the scandium aluminum germanide Sc₃Al₄Ge in #140 was studied in ML-r²SCAN, where its atomisation energy per atom equals 4.33 eV atom⁻¹.